According to ML-r2SCAN+rVV10 with HSE06 band edges, barium magnesium tungstate (110) on bismuth oxide (10-1) has a valence band step from the substrate to the film of -1.17 eV. According to ML-r2SCAN+rVV10 with HSE06 band edges, the La vacancy in Na2LaAlS4 (#121) (in the growth regime where the defect forms most readily) (remark: further charges may be stable) has a formation energy (EF = Eg/2) of 1.53 eV. According to ML-r2SCAN, Sr3MgSn3 (#59) has a modulus of elasticity in shear of 24.6 GPa. According to ML-r2SCAN+U, Ra4NdMn3O12 (#132) (remark: without LO-TO splitting) has a maximum zone-center phonon frequency (no LO-TO splitting) of 719 1/cm. According to ML-r2SCAN, Ba2H3Br (#164) has a valence-band hole effective mass of 0.53 m_0. At the ML-r2SCAN+rVV10 level, LaLiS2(101) surface (#141) shows an E_surf of 0.57 J/m2. According to ML-HSE06, substitutional B on the Ge site in Sr2GeS4 (#40) (remark: further charges may be stable) has a (0/-) defect level above the top of the valence band of 0.91 eV. According to ML-r2SCAN+rVV10, a two-layer TaFeTe4 slab (remark: this method failed a lab check) has an energy per unit area required to separate the layers of 0.360 J/m2. According to ML-r2SCAN+U, CaV4NiPdO12 (#2) has an ion-clamped dielectric constant of 5.18. At the ML-r2SCAN+rVV10 level, WN2O2 (#4) shows an estimated bandgap of 0.86 eV. At the ML-r2SCAN level, Mg4Ti3Cu30Au (#79) shows a formation energy from the elements of -0.06 eV/atom. According to ML-r2SCAN+rVV10, NiSi3P4 (100) with a Co2FeSi (110) overlayer (remark: this method failed a lab check) has a work per unit area to separate the interface into two free surfaces of 2.58 J/m2.